* tetragonal Au7GaMg2 (space group I4/mmm, No. 139), (211) surface: ML-r2SCAN surface energy γ 0.87 J m-2